Estimates from a network trained on simulations (not simulated directly)

[ML-r²SCAN] (001) tetragonal Mg2Hf4TiNbN8 surface (space group I4/mmm, tetragonal): surface energy σ = 1.4 J/m²
[ML-r2SCAN+rVV10] Ta4W4SeS (space group C2/c), (010) surface: surface energy σ = 1.4 J/m²